These calculated values have been blurred a little, so none is exact.

We report the approximate r²SCAN+rVV10 with HSE06 band edges valence offset (film less substrate) for the PbSe(110) [Fm3̄m]/NbFeSb(110) [F4̄3m] interface as -0.52 eV.
The table lists the approximate r²SCAN+rVV10 with HSE06 band edges valence offset (film less substrate) for the MoO₃(100) [Pnma]/Si₃N₄(101̄0) [P31c] interface as about -1.83 eV.
Approximate r²SCAN+rVV10 with HSE06 band edges puts the valence offset (film less substrate) for F-43m SiGe(110) on Pn-3m Ag2O(110) at 0.99 eV.
For a system consisting of the Dy₂O₃(110) [Ia3̄]/LaYO₃(100) [Pnma] interface (remark: 4f levels left out), the approximate r²SCAN+rVV10 with HSE06 band edges valence offset (film less substrate) is 0.02 eV.
